These calculated values have been blurred a little, so none is exact

## MoS2 [P63/mmc], interstitial Hf diffusion, bulk 2H, charge 0
approximate HSE06 results
remark: In r2SCAN a form with the displaced host atom further from the guest, or the host further rearranged, lies up to 0.3 eV below the lowest compact form; If the spin changes on the way, to 2 unpaired electrons, the barrier in r2SCAN could be as low as 1.14 eV
activation energy for migration (within the (0 0 1) plane): 1.49 eV

## bulk 2H-WSe2, O on the Se site paired with a Se vacancy [0]
approximate r2SCAN results
migration energy (within the (0 0 1) plane): 3.87 eV

## GeO2 [P3121], C_O with a neighbouring V_O in the -2 charge state, α-quartz
approximate r2SCAN results
hopping barrier for long-range diffusion (along [0 0 1]): 2.93 eV

## wurtzite GaN, H atom at an interstitial site in the +1 charge state
approximate HSE06 results
diffusion barrier (within the (0 0 1) plane): 1.04 eV